Estimates for ideal, clean interfaces

* Pm-3m YZn(100) on I-42d CaGeN2(100): ML-r2SCAN+rVV10 (remark: this method failed a lab check: work of separation) work per unit area to separate the interface into two free surfaces 3.45 J m-2
* P6222 NbGe2(0001) on Fd-3m C(111): ML-r2SCAN+rVV10 (remark: this method failed a lab check: work of separation) work per unit area to separate the interface into two free surfaces 5.14 J m-2
* face-centered cubic Au (110)/cubic HoTe (100): ML-r2SCAN+rVV10 work per unit area to separate the interface into two free surfaces 1.95 J m-2
* orthorhombic Ba3P4 (010)/trigonal ZrS2 (0001): ML-r2SCAN+rVV10 work per unit area to separate the interface into two free surfaces 0.66 J m-2